Neural-network predictions for real and hypothetical materials (not simulated directly)

[ML-DFT-r2SCAN] TiP2 (space group Fddd): incompressibility = 140 GPa